Estimated by a model fitted to DFT

Pm-3m ScAl3(100) on F-43m CdTe(100) by ML-estimated r2SCAN+rVV10 (remark: this method failed a lab check: work of separation) → work of separation W_sep 0.88 J m-2
Ni5Ge3 (100) [C2]/Ca (111) [Fm-3m] interface by ML-estimated r2SCAN+rVV10 → work of separation W_sep 2.49 J m-2
Pd (110) [Fm-3m]/Ti2AlN (0001) [P63/mmc] interface by ML-estimated r2SCAN+rVV10 → work of separation W_sep 5.34 J m-2
YPd3 (111) [Pm-3m]/Ta2Si (112) [I4/mcm] interface by ML-estimated r2SCAN+rVV10 → work of separation W_sep 3.62 J m-2